| formula | symmetry | method | estimated bandgap energy [eV] |
|---|---|---|---|
| monoclinic Ba3AlGe3 | C2/m, No. 12 | ML-DFT-r2SCAN | 0.0 |